Surrogate-model predictions

tetragonal Hf3Si2 (100) on CrB-type TaB (111) / estimated r²SCAN+rVV10 / work of separation 3.92 J/m²
tetragonal ZrH2 (101) on cubic SrMg (110) / estimated r²SCAN+rVV10 / work of separation 1.4 J/m²
fcc Pt (111) on tetragonal PtS (001) / estimated r²SCAN+rVV10 (remark: this method failed a lab check: work of separation) / work of separation 1.8 J/m²
Fm-3m Ni(111) on P63/mmc Ru(10-11) / estimated r²SCAN+rVV10 / work of separation 5.04 J/m²
tetragonal WSi2 (001) on tetragonal K2HgO2 (001) / estimated r²SCAN+rVV10 (remark: this method failed a lab check: work of separation) / work of separation 0.43 J/m²
bcc V (110) on orthorhombic FeSe2 (010) / estimated r²SCAN+rVV10 (remark: this method failed a lab check: work of separation) / work of separation 3.03 J/m²
anti-ThCr2Si2-type La2BiO2 (103) on fcc Pt (110) / estimated r²SCAN+rVV10 / work of separation 2.44 J/m²
tetragonal TiAl (101) on monoclinic ZnSiO3 (110) / estimated r²SCAN+rVV10 (remark: this method failed a lab check: work of separation) / work of separation 1.86 J/m²
orthorhombic ZrTe5 (010) on tetragonal CuAu (110) / estimated r²SCAN+rVV10 / work of separation 0.86 J/m²
TaN (10-10) (P-6m2) on tetragonal ZrH2 (101) / estimated r²SCAN+rVV10 / work of separation 2.51 J/m²
Pu2C3-type Y2C3 (100) on cubic ScF3 (100) / estimated r²SCAN+rVV10 (remark: this method failed a lab check: work of separation) / work of separation 1.62 J/m²
P4/mmm K2PtCl4(111) on Pnma BaBr2(101) / estimated r²SCAN+rVV10 / work of separation 0.33 J/m²
bcc Li (110) on P-AuBr (001) / estimated r²SCAN+rVV10 (remark: this method failed a lab check: work of separation) / work of separation 1.46 J/m²
P-62m Pd2Si(0001) on Pm-3m PrCd(111) / estimated r²SCAN+rVV10 / work of separation 2.75 J/m²
hexagonal TaSi2 (10-10) on CsCl-type NdCd (110) / estimated r²SCAN+rVV10 / work of separation 2.79 J/m²
K (110)/NiGe (111) (MnP type) stack / estimated r²SCAN+rVV10 (remark: this method has passed no lab check, and failed one on pairs that react) / work of separation 1.2 J/m²
P-3m1 Ag2F(10-10) on R-3c LaCuO3(10-14) / estimated r²SCAN+rVV10 / work of separation 1.28 J/m²
AlB2-type ThNi2 (0001) on L12 ThRh3 (100) / estimated r²SCAN+rVV10 / work of separation 4.69 J/m²
Im-3m Fe(100) on Fm-3m TaC(100) / estimated r²SCAN+rVV10 / work of separation 3.01 J/m²
Mn5Si3-type Y5Si3 (0001) on trigonal Ta2C (0001) / estimated r²SCAN+rVV10 / work of separation 3.76 J/m²
Pm-3m UO3(100) on I-42d AgAlS2(101) / estimated r²SCAN+rVV10 / work of separation 0.97 J/m²
hexagonal Ta4AlC3 (0001) on cubic Na2Se (110) / estimated r²SCAN+rVV10 (remark: this method failed a lab check: work of separation) / work of separation 1.25 J/m²
orthorhombic RbO (001) on tetragonal La2O2Te (103) / estimated r²SCAN+rVV10 / work of separation 0.27 J/m²
bcc Nb (111) on monoclinic Zn3Mo2O9 (001) / estimated r²SCAN+rVV10 (remark: this method failed a lab check: work of separation) / work of separation 2.68 J/m²
α-Pt2Si (101) on γ′-Cu3Al (021) / estimated r²SCAN+rVV10 / work of separation 2.75 J/m²
NiAs-type RhTe (10-10) on hexagonal Si3N4 (10-10) / estimated r²SCAN+rVV10 (remark: this method failed a lab check: work of separation) / work of separation 1.12 J/m²
NaCl-type ErAs (100) on hexagonal WC (10-10) / estimated r²SCAN+rVV10 / work of separation 2.38 J/m²
cubic PrB6 (111) on hexagonal Na3As (0001) / estimated r²SCAN+rVV10 (remark: this method failed a lab check: work of separation) / work of separation 0.54 J/m²
Cmcm CaAg(010) on Fm-3m DyH2(110) / estimated r²SCAN+rVV10 / work of separation 1.05 J/m²
Pt(001) on MoC(10−10) (tungsten carbide structure) / estimated r²SCAN+rVV10 (remark: this method has passed no lab check, and failed one on pairs that react) / work of separation 4.73 J/m²
Pnma TiSi(110) on R-3m BaGeF6(01-12) / estimated r²SCAN+rVV10 (remark: this method failed a lab check: work of separation) / work of separation 0.98 J/m²
In(101) on B-ended ReB2(0001) (rhenium diboride structure) / estimated r²SCAN+rVV10 (remark: this method has passed no lab check, and failed one on pairs that react) / work of separation 1.11 J/m²